Surrogate-model predictions

Within ML-predicted r²SCAN+rVV10, Pm-3m TbMg(110) on P42/mnm ZnF2(100) (remark: this method failed a lab check: work of separation) is found to have a work of separation W_sep of 3.21 J/m².
P63/mmc Ru2B3(10-11) on F-43m GaSb(100) was studied in ML-predicted r²SCAN+rVV10 (remark: this method failed a lab check: work of separation), where its work of separation W_sep equals 2.13 J/m².
Within ML-predicted r²SCAN+rVV10, Fm-3m YPo(100) on Pnnm CaBr2(100) (remark: this method failed a lab check: work of separation) is found to have a work of separation W_sep of 0.35 J/m².
Within ML-predicted r²SCAN+rVV10, Mg (0001) on an α-silicon nitride-type Si3N4 (0001) substrate (remark: this method failed its lab check) is found to have a work of separation W_sep of 1.69 J/m².
ZnIn2Se4 (100)/Sr3P4 (110) was studied in ML-predicted r²SCAN+rVV10, where its work of separation W_sep equals 1.04 J/m².
Within ML-predicted r²SCAN+rVV10, MoP2 (010)/Ti2GaC (10-10) is found to have a work of separation W_sep of 1.73 J/m².
Within ML-predicted r²SCAN+rVV10, tetragonal YSi2 (001)/LaRh2 (100) is found to have a work of separation W_sep of 4 J/m².
CuAu (101) on a SrO (110) substrate was studied in ML-predicted r²SCAN+rVV10 (remark: this method failed a lab check: a work of adhesion's change between two substrates), where its work of separation W_sep equals 1.16 J/m².